Calculated results with some random noise added

SiC (F-43m, no. 216), Pᵢ diffusion, 3C, charge state +1, unpaired electrons: 2 by approximate r²SCAN (remark: If the spin changes on the way, to 0 unpaired electrons, the barrier in HSE06 could be as low as 2.20 eV) => migration barrier (in all three dimensions) 2.23 eV
Ir (Fm-3m, no. 225), vacancy-assisted diffusion of substitutional niobium on iridium sites, fcc by approximate r²SCAN => migration barrier (in all three dimensions) 2.39 eV
MoS2 (P63/mmc), N migration by the vacancy mechanism, bulk 2H, on S's site, paired with a vacancy of S, charge -1, unpaired electrons: 2 by approximate HSE => migration barrier (within the (0 0 1) plane) 2.09 eV
HfSiO₄ (I4₁/amd, no. 141), Inᵢ diffusion, zircon-type, charge state +1 by approximate HSE => migration barrier (along [0 0 1]) 0.45 eV
Si (Fd-3m, no. 227), Ptᵢ diffusion, diamond-cubic, charge state 0 by approximate r²SCAN => migration barrier (in all three dimensions) 0.05 eV
GeO₂ (P3₁21, no. 152), Asᵢ diffusion, α-quartz, charge state +3 by approximate HSE => migration barrier (along [0 1 0]) 1.21 eV
BN (F-43m), Hf migration by the interstitial mechanism, zinc-blende, charge +4 by approximate HSE => migration barrier (in all three dimensions) 4.21 eV
ZrO₂ (P2₁/c, no. 14), Mnᵢ diffusion, monoclinic, charge state +3, unpaired electrons: 4 by approximate r²SCAN => migration barrier (along [1 0 1]) 1.97 eV
LaAlO₃ (R-3c, no. 167), Feᵢ diffusion, rhombohedral, charge state 0 by approximate r²SCAN (remark: At the highest saddle the closed shell isn't the lowest electronic state; If the spin changes on the way, to 2 unpaired electrons, the barrier in r2SCAN could be as low as 1.96 eV; If the spin changes on the way, to 2 unpaired electrons, the barrier in HSE06 could be as low as 1.80 eV) => migration barrier (in all three dimensions) 2.49 eV
MgO (Fm-3m, no. 225), Clᵢ diffusion, rock-salt, charge state +1 by approximate r²SCAN => migration barrier (in all three dimensions) 2.28 eV
GaAs (F-43m), vanadium migration by the interstitial mechanism, zinc-blende, charge +2, unpaired electrons: 3 by approximate r²SCAN => migration barrier (in all three dimensions) 1.41 eV
Ga₂O₃ (C2/m, no. 12), Znᵢ diffusion, β-phase, charge state +2 by approximate r²SCAN => migration barrier (along [0 1 0]) 1.05 eV